Surrogate-model predictions

monoclinic HfO2, Be on Hf's site next to interstitial Be; ML-HSE06; binding energy (positive if they attract) (Be_Hf(-2) + Be_i(0) → Be_Hf–Be_i(-2)): 1.15 eV
3C-SiC, Be on C's site next to Cl on C's site; ML-predicted HSE06; defect-pair binding energy for Be_C(-2) + Cl_C(+2) → Be_C–Cl_C(0): 2.21 eV